Calculated results with some random noise added

Al on Si's site next to N on O's site in ZrSiO4 (I41/amd) was studied in approximate HSE (remark: Al_Si–N_O(+6) has rearranged away from the named sites; Al_Si–N_O(+6) may not be converged; Al_Si–N_O(+4) has rearranged away from the named sites), where its (6+/4+) level relative to the valence band maximum equals 0.57 eV.
A substitutional In atom in Si was studied in approximate HSE, where its (0/−) level relative to the valence band maximum equals -0.22 eV.